Machine-learning estimates, not calculations

Q: What does estimated r2SCAN+rVV10 give for Pd2Ge(10-10) grown on cubic zinc sulfide (110) (remark: this method failed a lab check: work of separation)?
A: The work of separation is 1.07 J/m2.